NiSc2TiO6 [R3], 300 K / ML-DFT-r2SCAN / median heat-carrier MFP: 65 nm
RbBeAuS2 [Pcca], 300 K / ML-r²SCAN+rVV10 / median heat-carrier MFP: 5.1 nm
LiP3O9 [C2221], 300 K / ML-DFT-r2SCAN / median heat-carrier MFP: 6.9 nm
Sr4Ca2Mg3Bi3Sb3 [P-1], 300 K / ML-r²SCAN+rVV10 / median heat-carrier MFP: 28.0 nm
Ca8Mo15SbO32 [C2], 300 K / ML-r²SCAN+U / median heat-carrier MFP: 59 nm
RbHoS2 [R-3m], 300 K / ML-r²SCAN+rVV10 / median heat-carrier MFP: 26.0 nm
LiAl3P2Te2 [P21], at 300 K / ML-r²SCAN+rVV10 / median heat-carrier MFP: 106 nm
LiVAs2O7 [P21], at 300 K / ML-r²SCAN+U / median heat-carrier MFP: 28.0 nm
Ag2ZnSnTe4 [I-42m], 300 K / ML-r²SCAN+rVV10 / median heat-carrier MFP: 24.8 nm
Au3Ge5P6 [I-43m], at 300 K / ML-DFT-r2SCAN / median heat-carrier MFP: 1.74 nm
Ca6(BP4O16)(PO4) [I-4c2], at 300 K / ML-DFT-r2SCAN / median heat-carrier MFP: 2.76 nm
LaZr2F11 [Ibam], at 300 K / ML-DFT-r2SCAN / median heat-carrier MFP: 1.70 nm
MgGeN2 (magnesium germanium nitride) [I-42d], 300 K / ML-DFT-r2SCAN / median heat-carrier MFP: 200 nm
half-Heusler ThRhSb, 300 K / ML-r²SCAN+rVV10 / median heat-carrier MFP: 15.7 nm
K2AuBi [Cmcm], 300 K / ML-DFT-r2SCAN / median heat-carrier MFP: 11.5 nm
Rb2NaAlO3 [Cmme], at 300 K / ML-DFT-r2SCAN / median heat-carrier MFP: 18.7 nm
LaSc2AlS6 [R3], 300 K / ML-DFT-r2SCAN / median heat-carrier MFP: 32.6 nm
InAsO3 [R-3], at 300 K / ML-DFT-r2SCAN / median heat-carrier MFP: 93 nm
BaAgAuGeO4 [C2], at 300 K / ML-r²SCAN+rVV10 / median heat-carrier MFP: 13.6 nm
C16H17NO3S [P-1], 300 K / ML-DFT-r2SCAN / median heat-carrier MFP: 12.3 nm
RbMg2InS4 [I-42m], at 300 K / ML-DFT-r2SCAN / median heat-carrier MFP: 18.0 nm
TlPrTe2 [R-3m], 300 K / ML-r²SCAN+rVV10 / median heat-carrier MFP: 14.6 nm
Ba7Cr(VO3)6 [P-1], at 300 K / ML-r²SCAN+U / median heat-carrier MFP: 34.9 nm
NaTe [R-3m], at 300 K / ML-r²SCAN+rVV10 / median heat-carrier MFP: 8.2 nm
Cs2LiGaP2 [Ibam], 300 K / ML-r²SCAN+rVV10 / median heat-carrier MFP: 25.7 nm
Ge6O [P-31c], 300 K / ML-DFT-r2SCAN / median heat-carrier MFP: 120 nm
LaScO3 (lanthanum scandium oxide) [R-3c], 300 K / ML-DFT-r2SCAN / median heat-carrier MFP: 2.93 nm
Mg3GeO4 [P2/c], 300 K / ML-r²SCAN+U / median heat-carrier MFP: 22.5 nm
LaO(NO3) (lanthanum oxide nitrate) [Pcca], 300 K / ML-r²SCAN+rVV10 / median heat-carrier MFP: 4.5 nm
Cu2PbO3 [Immm], 300 K / ML-r²SCAN+U / median heat-carrier MFP: 13.2 nm
Sr3Lu4Ge6O21 [P321], 300 K / ML-DFT-r2SCAN / median heat-carrier MFP: 7.9 nm
KLaGeS4 [P21], 300 K / ML-r²SCAN+rVV10 / median heat-carrier MFP: 13.4 nm